Estimated by a model fitted to DFT

## Nb₂O₅(100)/Bi₂GeTe₄(0001) interface
ML-r2SCAN+rVV10 results
interface separation energy: 0.28 J/m2

## Im-3m W(111) on Pnma Ru2Si(001)
ML-r2SCAN+rVV10 results
interface separation energy: 5.6 J/m2

## interface between Be(0001) and NiSi(210) (MnP structure)
ML-r2SCAN+rVV10 results
remark: this method has passed no lab check, and failed one on pairs that react
work of interfacial separation per unit area: 2.98 J/m2

## TiB₂(101̄1)/Fe₃O₄(110) interface
ML-r2SCAN+rVV10 results
interface separation energy: 3.46 J/m2